CaGa3Zn (I-4m2)
functional: ML-r2SCAN
remark: probably metallic, and in good metals electrons carry most of the heat
minimum lattice thermal conductivity κ_min: 0.813 W/m-K

Cu2In5S (P6_3/mmc)
functional: ML-r2SCAN
remark: probably metallic, and in good metals electrons carry most of the heat
minimum lattice thermal conductivity κ_min: 0.475 W/m-K

zinc monoarsenide (P6_3/mmc)
functional: ML-r2SCAN
remark: probably metallic, and in good metals electrons carry most of the heat
minimum lattice thermal conductivity κ_min: 0.686 W/m-K

Ni6Pt8Ru5Th3 (Fmm2)
functional: ML-r2SCAN
remark: probably metallic, and in good metals electrons carry most of the heat
minimum lattice thermal conductivity κ_min: 0.827 W/m-K